At the ML-r2SCAN level, CaHfBe4O7 (space group Pm) shows a predicted band gap of 5.2 eV.

According to ML-r2SCAN, PuNi4C4 (space group P3m1) has a predicted band gap of 0.0 eV.